Machine-learning estimates for materials that may not exist

We ran ML-r2SCAN on the (100) surface of TaGa2Mo2OsO10 (Pnnm) (from the bulk band edges) and found that its ionization energy is 5.2 eV.
We ran ML-PBEsol on ZrFeCoP2 (I-4m2) and found that its phonon-limited resistivity at 300 K is 22 μΩ cm.
We ran ML-HSE06 on amorphous Te70Al30 oxide (remark: a learned potential made the glass) and found that its estimated gap with tail states is 3.6 eV.
When a (01-2)-oriented surface of CuC<sub>3</sub>NH<sub>4</sub>I (P-1) is calculated with ML-r2SCAN+rVV10, the ionization energy is 4.7 eV.
We ran ML-PBE0 on Ba2Ca7Cr4N12O3 (R-3) and found that its electronic permittivity is 5.1.
We ran ML-HSE06 with spin–orbit coupling on the interface of In<sub>0.125</sub>Ga<sub>0.875</sub>As<sub>0.4375</sub>P<sub>0.5625</sub> with GaAs on GaAs(001) (remark: this method failed a lab check) and found that its hole barrier from the first layer into the second is -0.2 eV.
We ran ML-r2SCAN on non-crystalline Si<sub>0.51</sub>La<sub>0.42</sub>Al<sub>0.07</sub>O<sub>1.602</sub>N<sub>0.102</sub> (remark: a learned potential made the glass) and found that its formation energy is -3.2 eV/atom.
We ran ML-r2SCAN on the neutral technetium vacancy in KTcO<sub>4</sub> (Pbcn) (Tc-rich) and found that its formation energy is 8.8 eV.